crystal, space group, system, functional, remark, result
Fe4B3N, P21, -, ML-DFT (r2SCAN), -, bulk modulus B 243 GPa
Ba2CdO2Br2, P-1, -, ML-hybrid DFT (HSE06), -, electronic part of the relative permittivity (εel) 3.47
Ca3Au8Ge, R3m, -, ML-DFT (r2SCAN), -, E_f -0.52 eV/atom
MoAu2 (10-11) surface, P6/mmm, -, ML-r²SCAN+rVV10, -, work function φ 5.00 eV
In0.9375Ga0.0625As/MgSe0.25Te0.75 heterostructure on a (001) InP substrate, -, -, ML-HSE06 + spin-orbit coupling, this method failed a lab check, valence band discontinuity ΔEv (positive if higher in In0.9375Ga0.0625As) 0.69 eV
Ag7SnTe6, R3, -, ML-r²SCAN+rVV10, -, shear modulus μ 12.3 GPa
NaAgCaBr4, Imma, -, ML-r²SCAN+rVV10, -, hole effective mass 2.43 mₑ
Mo3Sn (111) surface, Pm-3n, -, ML-DFT (r2SCAN), -, work function φ 4.20 eV
La16MnGa8Ag8Ru7, P1, -, ML-DFT (r2SCAN), -, predicted energy band gap 0.00 eV
Ag2SO3, P21/c, Nd-on-Ag substitution, ML-r²SCAN with HSE06 band edges, further charges may be stable; 4f levels left out, (0/1+) CTL above the VBM 2.00 eV
Ag4Y5Al, R3m, -, ML-r²SCAN+rVV10, -, E_f -0.30 eV/atom
Hf0.92Mg0.08O1.169N0.501 glass, -, -, ML-r²SCAN+rVV10, a learned potential made the glass, elastic modulus (E) 160 GPa